compound  space group  theory  result
(110)-oriented BaGeAs2 surface  I-42d  an ML model of the study of adsorption in HSE06 (starting from r2SCAN's structures)  CO adsorption energy (HSE06) -0.37 eV
(100)-oriented CoNiSi surface  Pnma  ML-RPBE  RPBE-calculated chlorine adsorption energy ΔE_Cl* -1.06 eV
(010)-oriented AgIn2AsS2 surface  Cc  an ML model of the study of adsorption in HSE06+D4 (starting from r2SCAN+rVV10's structures)  E_ads(S) from HSE06+D4 0.28 eV
(100)-oriented Ba2AgAs3 surface  Fmmm  ML-r2SCAN meta-GGA  r²SCAN ΔE_ads(H) -0.21 eV